Machine-learning estimates, not calculations

Crystal, Symmetry, Case, Method, "Association energy (neutral pair from neutral constituents, energy cost of separating the pair) [eV]"
monoclinic hafnium dioxide, "P2_1/c, monoclinic", Nb replacing Hf complexed with a F interstitial, ML-predicted HSE06 hybrid DFT, 2.83